Task: estimate the ML-DFT (r2SCAN) result for a (011̄5)-oriented rhombohedral TlTi₂(PO₄)₃ surface (R3̄c).
Answer: valence band maximum below the vacuum level 7.1 eV